ML-HSE06 predicts that the HgO2Sr(11-1) surface (C2/m, No. 12) (from the bulk band edges) has a VBM depth below vacuum of 5.60 eV. ML-r2SCAN+rVV10 predicts that amorphous 60SnO2-34WO3-6ZrO2 (mol%) (remark: a learned potential made the glass) has an energy of formation ΔE_f of -2.00 eV atom⁻¹. ML-r2SCAN+rVV10 gives B3IN3Sb2Te (P321, No. 150) an average electron effective mass of 0.40 mₑ. ML-HSE06 gives the F5GaMg(011) surface (Immm, No. 71) (from the bulk band edges) a VBM depth below vacuum of 11.46 eV.